Within ML-r2SCAN, Ca4In6O12S (I-43m) (at 300 K) is found to have a lattice thermal conductivity of 5 W/(m K). Within ML-r²SCAN+rVV10, rhombohedral lanthanum aluminate (R3̄) (absolute temperature 300 K) is found to have a lattice thermal conductivity of 5 W/(m K). Within ML-r²SCAN+U, orthorhombic Ag1 O4 Pd1 Pt1 (Imma) (absolute temperature 300 K) is found to have a lattice thermal conductivity of 5 W/(m K). hexagonal In1 La3 Mn1 S7 (P6₃) (absolute temperature 300 K) was studied in ML-r2SCAN, where its lattice thermal conductivity equals 1.4 W/(m K). orthorhombic Mo1 N3 Sc1 (Ama2) (absolute temperature 300 K) was studied in ML-r2SCAN, where its lattice thermal conductivity equals 8 W/(m K). Ba2CaO3 (C2/c) (at 300 K) was studied in ML-r2SCAN, where its lattice thermal conductivity equals 1.8 W/(m K). Within ML-r2SCAN, monoclinic F2 O10 Sb4 Sr5 (C2/c) (absolute temperature 300 K) is found to have a lattice thermal conductivity of 1.3 W/(m K). Within ML-r2SCAN, rhombohedral Cd1 O1 P1 Sc1 (R3̄m) (absolute temperature 300 K) is found to have a lattice thermal conductivity of 2.7 W/(m K). Sr2Sc2SiO7 (Pm) (at 300 K) was studied in ML-r2SCAN, where its lattice thermal conductivity equals 2.6 W/(m K). Rb4B9S9 (P-1) (at 300 K) was studied in ML-r2SCAN, where its lattice thermal conductivity equals 0.4 W/(m K). Within ML-r2SCAN, ZnP2 (P42mc) (at 300 K) is found to have a lattice thermal conductivity of 20 W/(m K). CdGaSbS (Pccm) (at 300 K) was studied in ML-r²SCAN+rVV10, where its lattice thermal conductivity equals 8 W/(m K).